Properties predicted by machine learning (not calculations):

When AlN(10-10) covered by PtBi is calculated with ML-r²SCAN with HSE06 band edges (remark: this method failed a lab check), the φ<sub>Bn</sub> is 3.31 eV.
When ZnTe(001) covered by ErAu is calculated with ML-r²SCAN with HSE06 band edges (remark: this method failed a lab check; 4f levels left out), the φ<sub>Bn</sub> is 0.74 eV.
We ran ML-r²SCAN with HSE06 band edges on 4H-SiC(000-1) covered by YPt<sub>2</sub> (remark: this method failed a lab check) and found that its φ<sub>Bn</sub> is 1.08 eV.
When Si(110) covered by NbN is calculated with ML-r²SCAN with HSE06 band edges (remark: this method failed a lab check), the φ<sub>Bn</sub> is 0.48 eV.
When CaAl2 on SiGe(110) is calculated with ML-r²SCAN with HSE06 band edges (remark: this method failed a lab check), the φ<sub>Bn</sub> is 0.65 eV.
We ran ML-r²SCAN with HSE06 band edges on InGaP<sub>2</sub>(001) covered by ScB<sub>12</sub> (remark: this method failed a lab check) and found that its φ<sub>Bn</sub> is 0.54 eV.
We ran ML-r²SCAN with HSE06 band edges on ZnS(001) covered by TaB (remark: this method failed a lab check) and found that its φ<sub>Bn</sub> is 1.08 eV.
When GaAs(110) covered by Zr<sub>3</sub>Au is calculated with ML-r²SCAN with HSE06 band edges (remark: this method failed a lab check), the φ<sub>Bn</sub> is 0.49 eV.
When InGaP<sub>2</sub>(001) covered by Au<sub>3</sub>Zn is calculated with ML-r²SCAN with HSE06 band edges (remark: this method failed a lab check), the φ<sub>Bn</sub> is 1.02 eV.
When Si(111) covered by ZrCu<sub>5</sub>, with segregated Ir is calculated with ML-r²SCAN with HSE06 band edges (remark: this method failed a lab check), the φ<sub>Bn</sub> is 0.42 eV.
When c-BN(110) covered by ScCo is calculated with ML-r²SCAN with HSE06 band edges (remark: this method failed a lab check), the φ<sub>Bn</sub> is 2.97 eV.
When PdSb on c-BN(001) is calculated with ML-r²SCAN with HSE06 band edges (remark: this method failed a lab check), the φ<sub>Bn</sub> is 3.32 eV.
When GaAs(001) covered by Nb<sub>3</sub>Au is calculated with ML-r²SCAN with HSE06 band edges (remark: this method failed a lab check), the φ<sub>Bn</sub> is 0.61 eV.
When GaN(10-10) covered by V<sub>3</sub>Sb is calculated with ML-r²SCAN with HSE06 band edges (remark: this method failed a lab check), the φ<sub>Bn</sub> is 0.72 eV.
When CdS(000-1) covered by MgAg is calculated with ML-r²SCAN with HSE06 band edges (remark: this method failed a lab check), the φ<sub>Bn</sub> is 0.04 eV.
When diamond(111) covered by Mo is calculated with ML-r²SCAN with HSE06 band edges (remark: this method failed a lab check), the φ<sub>Bn</sub> is 4.26 eV.
When SiGe(110) covered by Pd is calculated with ML-r²SCAN with HSE06 band edges (remark: this method failed a lab check), the φ<sub>Bn</sub> is 0.77 eV.
We ran ML-r²SCAN with HSE06 band edges on Si(111) covered by WB<sub>2</sub>, with segregated B (remark: this method failed a lab check) and found that its φ<sub>Bn</sub> is 0.72 eV.
We ran ML-r²SCAN with HSE06 band edges on GaSb(001) covered by Ca<sub>3</sub>Au (remark: this method failed a lab check) and found that its φ<sub>Bn</sub> is -0.02 eV.
We ran ML-r²SCAN with HSE06 band edges on ScNi2 on Si(110) (remark: this method failed a lab check) and found that its φ<sub>Bn</sub> is 0.41 eV.
We ran ML-r²SCAN with HSE06 band edges on 6H-SiC(0001) covered by Nb<sub>5</sub>Si<sub>3</sub> (remark: this method failed a lab check) and found that its φ<sub>Bn</sub> is 1.03 eV.
We ran ML-r²SCAN with HSE06 band edges on InGaAs<sub>2</sub>(110) covered by PdGa<sub>5</sub> (remark: this method failed a lab check) and found that its φ<sub>Bn</sub> is 0.07 eV.
We ran ML-r²SCAN with HSE06 band edges on O-terminated diamond(110) covered by Ti<sub>3</sub>Ir (remark: this method failed a lab check) and found that its φ<sub>Bn</sub> is 3.15 eV.
When InAlP<sub>2</sub>(001) covered by Ni<sub>5</sub>Ga<sub>3</sub> is calculated with ML-r²SCAN with HSE06 band edges (remark: this method failed a lab check), the φ<sub>Bn</sub> is 1.12 eV.
When diamond(111) covered by NiSi is calculated with ML-r²SCAN with HSE06 band edges (remark: this method failed a lab check), the φ<sub>Bn</sub> is 4.52 eV.
When Ti2AlN on Ge(001) is calculated with ML-r²SCAN with HSE06 band edges (remark: this method failed a lab check), the φ<sub>Bn</sub> is 0.47 eV.
When Si(111) covered by TaSn<sub>2</sub> is calculated with ML-r²SCAN with HSE06 band edges (remark: this method failed a lab check), the φ<sub>Bn</sub> is 0.55 eV.
When CdSe(000-1) covered by YCu<sub>5</sub> is calculated with ML-r²SCAN with HSE06 band edges (remark: this method failed a lab check), the φ<sub>Bn</sub> is -0.11 eV.
We ran ML-r²SCAN with HSE06 band edges on Ni4B3 on Si(111), with segregated O (remark: this method failed a lab check) and found that its φ<sub>Bn</sub> is 0.52 eV.
We ran ML-r²SCAN with HSE06 band edges on WNi4 on BP(001) (remark: this method failed a lab check) and found that its φ<sub>Bn</sub> is 1.34 eV.
When SiGe(001) covered by MoB is calculated with ML-r²SCAN with HSE06 band edges (remark: this method failed a lab check), the φ<sub>Bn</sub> is 0.74 eV.
We ran ML-r²SCAN with HSE06 band edges on diamond(111) covered by Hf<sub>2</sub>Au (remark: this method failed a lab check) and found that its φ<sub>Bn</sub> is 4.13 eV.